Learned estimates of DFT results for possibly hypothetical materials (not simulated directly).

crystal, symmetry, case, functional, remark, result
hexagonal CS, P63mc, (10-10) slab, ML-r²SCAN, -, ionization energy 5.9 eV
monoclinic K2CdBiH (potassium cadmium bismuth hydride), P21/m, -, ML-r²SCAN+rVV10, -, hole mass 0.6 m_e
YZr2NbCu4O10, P1, (012) surface, an ML model of the study of adsorption in HSE06+D4 (starting from r²SCAN's structures), -, adsorption energy of CO by HSE06+D4 -1.2 eV
cubic Li3VS4 (lithium vanadium sulfide), P-43m, -, ML-r²SCAN+rVV10, -, mean lattice thermal conductivity with one isotope of each element at 300 K by the Boltzmann equation in r2SCAN 2.5 W/(m K)
HfRu on CdSe(10-10), -, -, ML-r²SCAN with HSE06 band edges, this method failed a lab check, electron barrier -0.2 eV
amorphous Ge38P17Te45, -, -, ML-r²SCAN with HSE06's shift, a learned potential made the glass; this method failed a lab check, predicted Tauc gap 0.4 eV
pyrochlore lanthanum cerate, -, -, ML-r²SCAN+rVV10, without LO-TO splitting, highest zone-center phonon frequency 617 cm-1
AgAlBr2Cl2, P1, -, ML-r²SCAN+rVV10, -, hole mass 4 m_e
rhombohedral Zn3Al6Te8Se4, R-3m, -, ML-r²SCAN+rVV10, -, mean linear thermal expansion at 300 K 8 ppm/K
triclinic Ca2GeO5, P-1, -, ML-r²SCAN+rVV10, -, predicted band gap 3.8 eV
Zr3PdBi7, Pnma, -, ML-rev-vdW-DF2, -, formation energy -0.3 eV/atom
Bi(0001) on Sr-terminated SrMoO3(001), -, -, ML-r²SCAN+rVV10, this method failed a lab check, work of separation 0.7 J/m²
SrAl4O7, Pm, at 300 K, ML-r²SCAN, -, isotopically pure lattice thermal conductivity 2.3 W/(m K)
Ac3Si6N11, Pmmn, -, ML-r²SCAN, -, formation energy -1.5 eV/atom
V(110) on LiNbO3(11−20), -, -, ML-r²SCAN+rVV10 with HSE06 band edges, -, electron barrier 0.7 eV
N22Ni65P13 glass, -, -, ML-r²SCAN, a learned potential made the glass; the modulus is about 15% above a fully relaxed glass's, Young's modulus 121 GPa
TlLuSe2, R-3m, "neutral Se vacancy, Se-rich", ML-r²SCAN+rVV10, -, formation energy 4.2 eV
monoclinic NiIrO3 (nickel iridium oxide), P21/c, -, ML-r²SCAN+U, -, formation energy -1.0 eV/atom
monoclinic InV2ScBa4O12, P21, -, ML-r²SCAN+rVV10, -, hole mass 4 m_e
monoclinic EuSb2F12, C2, -, ML-r²SCAN+rVV10, -, shear modulus 11 GPa
monoclinic PCl5 (phosphorus(V) chloride), P2/m, -, ML-r²SCAN+rVV10, -, mean electron effective mass 1.6 m_e
SrSbO2Br, Cmcm, (010) surface, ML-r²SCAN, -, ionization energy 6.1 eV
face-centered cubic elemental cadmium, -, isolated Ba solute atom, ML-r²SCAN, -, heat of solution from its element -0.3 eV
NiZn on top of InGaP2(001), -, -, ML-r²SCAN, -, interface energy 0.6 J/m²